Predictions of a model fitted to DFT for materials that may not exist.

ML-r2SCAN+rVV10 run on CdH26C24N9O13 (space group C2/c) finished: predicted band gap = 0.93 eV
ML-DFT-PBEsol run on trigonal ZrSc7Ti24Ga32 (space group P3121) finished: predicted band gap = 0.00 eV
ML-DFT-r2SCAN run on orthorhombic Y21Mg7Nb3AlFe7 (space group Cmmm) finished: predicted band gap = 0.00 eV
ML-r2SCAN+rVV10 run on cubic C14H10Te4Se2 (space group F-43m) finished: predicted band gap = 0.12 eV
ML-DFT-r2SCAN run on hexagonal Dy6CoBi2 (space group P-62m) (remark: 4f levels left out) finished: predicted band gap = 0.00 eV
ML-DFT-r2SCAN run on Sn17O32 (space group I-4m2) finished: predicted band gap = 0.00 eV
ML-rev-vdW-DF2 run on monoclinic Cs2GeCl4F2 (space group C2/m) finished: predicted band gap = 3.23 eV
ML-DFT-r2SCAN run on Cu2Te2O5Cl2 (space group P-4) finished: predicted band gap = 1.40 eV